# Neural-network predictions for materials that may not exist (not simulated directly)

Compound; Space group; Case; Method; Remark; Result
amorphous Fe–Nb–B (85 at.% Fe, 2 at.% Nb and 13 at.% B); -; -; ML-r2SCAN; a learned potential made the glass; formation energy per atom 0.08 eV per atom
PtGe/Ge(001) interface; -; -; ML-r2SCAN with HSE06 band edges; this method failed a lab check; n-type barrier height 0.71 eV
tetragonal V2Pt9Au; P4/mmm; -; ML-PBEsol; -; intrinsic resistivity at 300 K 31.6 μΩ-cm
monoclinic Li4Mn2SiGeO8; Cc; -; ML-r2SCAN+U; -; hole effective mass 19.1 m_0
orthorhombic TmCoSi2(131); Cmcm; -; ML-r2SCAN; -; work function Φ 4.16 eV
monoclinic Li2MnIrO6; C2; -; ML-r2SCAN+U; -; estimated energy gap 0.64 eV
TiN(001) on Ca-terminated CaZrO3(010); -; -; ML-r2SCAN+rVV10 with HSE06 band edges; -; n-type barrier height 0.92 eV
Nowotny–Juza LiZnP; -; at T = 300 K; ML-r2SCAN+rVV10; -; lattice thermal conductivity without isotope scattering 10.0 W/(m K)
Co3Rh on amorphous ZrO2 with 2 O/nm² between them; -; -; ML-r2SCAN; "a learned potential made the glass; this method failed a lab check"; EWF 4.71 eV
amorphous Ge–Se–S (43 at.% Ge, 24 at.% Se and 33 at.% S); -; -; ML-r2SCAN; a learned potential made the glass; low-frequency dielectric constant 14.0
monoclinic Sr5In; C2/m; -; ML-r2SCAN; -; shear modulus 9.5 GPa
rhombohedral KRbBi2O6(0001); R-3; -; ML-r2SCAN; -; surface energy per unit area 0.28 J m⁻²